ML estimates (not simulated directly):

According to ML-r2SCAN shifted to the HSE06 gap, LaZrO4 [I41/a] has an optical absorption edge at 10 μm⁻¹ (direct transitions only) of 3.40 eV. At the ML-r2SCAN shifted to the HSE06 gap level, Ba2YF7 [#14] shows an optical absorption edge at 10 μm⁻¹ (direct transitions only) of 9.90 eV.